# Values estimated by a neural network for real and hypothetical materials (not calculations)

Ca2Nb3Si3Sn4W3 (R-3m)
functional: ML-r²SCAN
predicted band gap with SOC: 0.0 eV

Mn1 N2 Ni1 (#31)
functional: ML-r²SCAN
highest spin moment in any atom-centred sphere: 2.3 μB